Machine-learning estimates, not calculations

zinc-blende GaP, nearest-neighbour configuration of Y at a site normally held by Ga and the P monovacancy | ML-HSE06 (remark: shallow levels aren't counted) | transition level above valence band (-2/-3) 2.11 eV
4H-SiC (P63mc), O on the Si sublattice and a single F interstitial on neighbouring sites | surrogate HSE06 (remark: shallow levels aren't counted) | ε(+1/0) referenced to the valence band edge 1.76 eV
β-Ga2O3, nearest-neighbor pair of Y replacing a Ga atom and N at an O site | ML-estimated HSE06 (remark: shallow levels aren't counted) | location of ε(+2/+1) above the valence band edge 1.1 eV
crystalline InGaZnO4, with Ga and Zn ordered in rows, Mg replacing an In atom next to substitutional Sn on the In sublattice | ML-HSE06 (remark: shallow levels aren't counted) | +1/0 thermodynamic level (from VBM) 0.14 eV
wurtzite AlN (P63mc), first-neighbour pair formed by the Al_i defect and substitutional Si on the Al site | estimated HSE06 (remark: shallow levels aren't counted) | +2/0 level, VBM-referenced 4.24 eV
α-Al2O3, P_O-Be_i pair | ML-estimated HSE06 (remark: shallow levels aren't counted) | transition level above valence band (+1/-1) 6.74 eV
2H-MoS2 (P63/mmc), complex of B at a Mo site and Sb in place of one Mo atom | estimated HSE06 (remark: shallow levels aren't counted) | ε(0/-1) above the valence band maximum 0.17 eV
ferroelectric orthorhombic HfO2, La on Hf's site next to Te on O's site | surrogate HSE06 (remark: shallow levels aren't counted) | ε(+1/-1) − E_V 2.2 eV
diamond cubic Si, nearest-neighbor pair of an extra, interstitial Si atom and interstitial Cu | ML-predicted HSE06 (remark: shallow levels aren't counted) | transition level above valence band (+1/0) 0.46 eV
m-ZrO2, Mg occupying one Zr site with the S_O substitutional defect as its nearest neighbour | surrogate HSE06 (remark: shallow levels aren't counted) | +2/0 ionization level above the VBM 2.15 eV
rhombohedral LaAlO3 (R-3c), Br in place of one O atom paired with an O vacancy | surrogate HSE06 (remark: shallow levels aren't counted) | +5/+3 thermodynamic level (from VBM) 0.17 eV
litharge-type SnO, Cl on the O sublattice adjacent to B at a site normally held by Sn | ML-predicted HSE06 (remark: shallow levels aren't counted) | ε(+1/0) − E_V 0.09 eV
In0.5Ga0.5As, with In and Ga in alternate (001) planes (the real alloy is mostly random), Cu_Ga-N_As pair | ML-HSE06 (remark: shallow levels aren't counted) | -1/-2 level, VBM-referenced 0.27 eV
zinc-blende GaAs (F-43m), Cr_i defect in the first coordination shell of O substituting for As | ML-predicted HSE06 (remark: shallow levels aren't counted) | transition level above valence band (+2/+1) 0.22 eV
bixbyite Y2O3, N at a site normally held by O immediately neighbouring the Co interstitial | surrogate HSE06 (remark: shallow levels aren't counted) | E(-1/-2) − E_VBM 5.44 eV
SiGe, ordered as zinc blende (the real alloy is random), S on the Si site paired with a Sb atom occupying a Si site | estimated HSE06 (remark: shallow levels aren't counted) | ε(+3/+2) − E_V 0.1 eV